A fitted model's guesses for possibly hypothetical materials

ML-r²SCAN run on BaSrSi (0 1 0) [Pnma] finished: surface energy = 0.59 J/m²
ML-r²SCAN run on Ni7CoSc8 [R3m], (01-12) surface finished: surface energy = 1.61 J/m²